Output of a DFT surrogate

With ML-r²SCAN+rVV10 with HSE06 band edges, we obtain for cubic barium sulfide (100) on tetragonal BST50(110) [perovskite (100)] a valence band lineup (BaS measured from BaSrTi₂O₆) of 1.58 eV. Calculations on SrGaIn3O7 (Cmme) (at 300 K) with ML-r²SCAN yield a phonon thermal conductivity of the isotopically pure crystal of 2.78 W/(m K). Calculations on gallium antimonide (001) covered by Ti₂AlN with ML-r²SCAN with HSE06 band edges (remark: this method failed a lab check) yield an n-SBH of 0.38 eV. Calculations on C₁₃H₇Cl₂N₂O₂ (P1̄) with ML-r²SCAN+rVV10 yield a predicted E_gap of 1.66 eV. With ML-r²SCAN+U, we obtain for rhodium aluminum plutonium oxide (RhAlPu₂O₈) (Cm) an effective mass of a hole (m*_h) of 4.4 m₀. With ML-r²SCAN+rVV10, we obtain for Cu2RuO5 (P4mm) a shear elastic modulus of 17.6 GPa. Calculations on cubic Sc₃InN(100) covered by rhombohedral Sb₂Te₂Se(0001) with ML-r²SCAN+rVV10 (remark: this method failed a lab check) yield a W_sep of 1.51 J/m2. With ML-r²SCAN, we obtain for the (100) surface of Ru23B6 (Fm-3m) a surface energy per unit area of 2.86 J/m2. Calculations on yttrium gold carbide (YAu₃C₃) (I4₁/a) with ML-r²SCAN yield a predicted E_gap of 0.00 eV. Calculations on cubic cadmium telluride (110) on orthorhombic copper antimony disulfide (001) with ML-r²SCAN+rVV10 with HSE06 band edges yield a valence band lineup (CdTe measured from CuSbS₂) of 0.12 eV. Calculations on a neutral selenium-site vacancy (VSe) in cadmium aluminum selenide (Cd₃Al₂Se₆) (R3) (Se-rich) with ML-r²SCAN+rVV10 yield an E_form of 2.52 eV. Calculations on rhombohedral bismuth telluride (0001) on cubic silicon(111), coincidence cell 2 with ML-r²SCAN+rVV10 with HSE06 band edges yield a valence band lineup (Bi₂Te₃ measured from Si) of -0.18 eV.